Estimated by a model fitted to DFT

[ML-estimated r2SCAN+rVV10] TiAl (001) (P4/mmm)/Pt3Ge2 (100) (Pnma) interface: work of separation = 4.51 J/m^2
[ML-estimated r2SCAN+rVV10] YCu5 (11-21) (P6/mmm)/Co (0001) (P63/mmc) interface: work of separation = 3.31 J/m^2
[ML-estimated r2SCAN+rVV10] Re (0001)/Co2Si-type Ni2Si (101) (remark: this method has passed no lab check, and failed one on pairs that react): work of separation = 4.61 J/m^2
[ML-estimated r2SCAN+rVV10] Fm-3m Ni(110) on F-43m ZnTe(110) (remark: this method failed a lab check: work of separation): work of separation = 2.23 J/m^2
[ML-estimated r2SCAN+rVV10] Hf3Ge2 (111) (P4/mbm)/YSi2 (001) (I41/amd) interface: work of separation = 2.94 J/m^2
[ML-estimated r2SCAN+rVV10] Ir2P (111) (Fm-3m)/Zr3AlN (001) (Cmcm) interface: work of separation = 4.06 J/m^2
[ML-estimated r2SCAN+rVV10] AlInAs2 (100) (P-4m2) [zincblende (110)]/GeTe (100) (Fm-3m) interface: work of separation = 0.59 J/m^2
[ML-estimated r2SCAN+rVV10] I4/mcm CuAl2(110) on P6/mmm SrAg5(11-21): work of separation = 1.91 J/m^2
[ML-estimated r2SCAN+rVV10] LiPd (0001) (P-6m2)/BeS (100) (F-43m) interface (remark: this method failed a lab check: work of separation): work of separation = 1.43 J/m^2
[ML-estimated r2SCAN+rVV10] Ir (001)/scheelite-type CaMoO4 (112) (remark: this method failed a lab check: a work of adhesion's change between two substrates): work of separation = 1.09 J/m^2
[ML-estimated r2SCAN+rVV10] Co2Al9 (001) (P21/c)/GeO2 (100) (P42/mnm) interface (remark: this method failed a lab check: work of separation): work of separation = 1.95 J/m^2
[ML-estimated r2SCAN+rVV10] K (100) (Im-3m)/InBi (001) (P4/nmm) interface: work of separation = 0.99 J/m^2